Al alloyed with Br (T = 800 K) | ML-DFT (r2SCAN) | free energy of segregation to grain boundaries: -1.6 eV
YScO2Se (P2_1/m, No. 11), Tc substitutional on Sc (Tc_{Sc}), in the growth that favours it most | ML-r²SCAN with HSE06 band edges (remark: further charges may be stable) | formation energy with Fermi level in mid gap: 1.5 eV
α-Ga2O3(0001) with an YRh overlayer | ML-r²SCAN with HSE06 band edges (remark: this method failed a lab check) | electron barrier: 0.2 eV
calcium titanate (Cmcm, No. 63), vacancy-mediated O self-diffusion, path: the easiest | ML-r²SCAN on a learned potential's paths | migration barrier: 0.6 eV
Bi3AlSe6 (Cmc2_1, No. 36), (110) surface plane | ML-r²SCAN+rVV10 | ionization energy: 5.6 eV
Zn2TeSe (Cm, No. 8), Li substitutional on Zn (Li_{Zn}), in the growth that favours it most | ML-r²SCAN+rVV10 with HSE06 band edges (remark: further charges may be stable) | formation energy with Fermi level in mid gap: -0.1 eV
HfO2 with a Lu3Ni overlayer | ML-DFT (r2SCAN) (remark: a learned potential made the glass; this method failed a lab check) | effective work function: 3.3 eV
Ba3Lu2MoO9 (P-3m1, No. 164) | ML-DFT (r2SCAN) | mean electron mass: 1.6 m_e
Cs2PdI6 (P1, No. 1), (10-1) surface plane, from the bulk band edges | ML-r²SCAN+rVV10 | ionization energy: 5.7 eV
Mg4FeSiW2S12 (Cc, No. 9) | ML-r²SCAN+U | mean electron mass: 6 m_e
1L-ZrNCl/Bi(01-12) interface | ML-r²SCAN+rVV10 with HSE06 band edges (remark: this method failed a lab check) | electron barrier: 0.2 eV
BiBGeO5 (C2/c, No. 15) | ML-hybrid DFT (HSE06) | electronic permittivity: 4.4
MgInGaO4 (Imma, No. 74), (110) surface plane | ML-DFT (r2SCAN) | adsorption energy of CH3 by r2SCAN: 0.8 eV
ZrTiN2 (P6_3/mmc, No. 194), (10-11) surface plane | ML-DFT (r2SCAN) | surface energy: 2.1 J/m2
ZnSr2S3 (I-4m2, No. 119) | ML-DFT (r2SCAN) | electronic permittivity by r2SCAN: 4.9
La3Pd4 (Cmcm, No. 63), (021) surface plane | ML-DFT (r2SCAN) | adsorption energy of H2O by r2SCAN: -0.8 eV
AlReTe4 bilayer | ML-r²SCAN+rVV10 (remark: this method failed a lab check) | work of separation: 0.32 J/m²
cubic ZnSe(111)B grown on orthorhombic Bi2S3(100), fit 2 | ML-r²SCAN+rVV10 with HSE06 band edges | valence offset (film less substrate): 0.9 eV
CdGa2GeN4 (Pmn2_1, No. 31), (010) surface plane | ML-r²SCAN+rVV10 | surface energy: 1.7 J/m2
Sc3InAl (Cmcm, No. 63) | ML-DFT (r2SCAN) | energy of formation: -0.4 eV/atom
CaPt2Ga (R-3m, No. 166), (10-17) surface plane | ML-DFT (r2SCAN) | work function: 3.5 eV
YBi3Se6 (P2_1/m, No. 11) | ML-r²SCAN+rVV10 | mean lattice thermal conductivity with one isotope of each element at 300 K by the Boltzmann equation in r2SCAN: 0.9 W/(m K)
GaAs/Si1−xGex (x = 0.25) heterojunction, coherently strained to (110)-oriented GaP | ML-HSE06+SOC (remark: this method failed a lab check) | hole barrier from the first layer into the second: 0.2 eV
ZrO2 with a Tc3Ca overlayer | ML-DFT (r2SCAN) (remark: a learned potential made the glass; this method failed a lab check) | effective work function: 3.6 eV